Estimated by a model fitted to DFT

## cubic BaNbO3(100)/NaCl-type NdN(100) stack
estimated r2SCAN+rVV10 results
remark: this method failed a lab check: work of separation
work of separation W_sep: 1.85 J/m2

## Pnma CoB(110) on P4/nmm TaMoN(001)
estimated r2SCAN+rVV10 results
work of separation W_sep: 2.42 J/m2

## orthorhombic LaRh(010)/orthorhombic Cu2SnTe3(010) stack
estimated r2SCAN+rVV10 results
work of separation W_sep: 1.65 J/m2

## rhombohedral Y2C(10-14)/orthorhombic Ca2Ga2O5(110) stack
estimated r2SCAN+rVV10 results
remark: this method failed a lab check: work of separation
work of separation W_sep: 2.04 J/m2

## P4/nmm PrSF(001) on P63/mmc MoSe2(0001)
estimated r2SCAN+rVV10 results
work of separation W_sep: 0.32 J/m2

## hexagonal Ti(10-10)/tetragonal FeNi(001) stack
estimated r2SCAN+rVV10 results
work of separation W_sep: 4.88 J/m2

## CrB-type TaB(001)/cubic BaZrO3(100) stack
estimated r2SCAN+rVV10 results
remark: this method failed a lab check: work of separation
work of separation W_sep: 2.56 J/m2

## rhombohedral Pt2Te3(0001)/MgCu2-type HfMo2(111) stack
estimated r2SCAN+rVV10 results
work of separation W_sep: 2.34 J/m2